Estimates, from a fitted model

# ML-estimated modulus of elasticity [gigapascals]; ML-estimated coefficient of thermal conductivity [W/m·K]
NdPd2B2C = 180 14.5
RbAlS$_{2}$ = 28 1.66
Fe$_{3.51}$Si$_{0.49}$N$_{0.86}$ = 220 9.5
Nb$_{0.84}$Mn$_{2.16}$ = 220 6.0
Ti$_{4}$NbIn$_{4}$N = 170 2.72
Nd$_{2}$MnV = 42 3.40
Ti$_{2}$P$_{8}$C$_{9}$N = 45 7.0
ZnGaGePt5 = 160 18.2
Sc$_{2}$Ni (#180) = 68 3.63
Sc$_{4}$MoC$_{4}$ = 250 13.5
Ti0.08Zr0.92Te2 = 49 2.22
Ti$_{0.2}$W$_{0.8}$C (#225) = 562 35.9
K4HfGe2 = 20 0.95
Pr$_{0.8}$Nd$_{0.2}$As$_{2}$Cu$_{1.71}$ = 110 9.9
V$_{2}$Ge$_{0.15}$As$_{0.85}$C = 270 19.5
Ti$_{2}$BS = 270 31.1
Nb$_{0.44}$Co$_{2.56}$ = 230 28.4
orthorhombic DyGe4Rh2 (Pnma) = 140 7.1
NaOs2 = 170 19.1
TaB0.9145O0.0795 = 507 43.3
Ta$_{0.2}$Fe$_{0.8}$ (#194) = 250 14.3
Lu$_{2}$Ge$_{2}$S$_{7}$ = 66 1.88
TiIrP = 280 8.1
ordered Si$_{0.5}$Sn$_{0.5}$O$_{2}$ = 200 19.6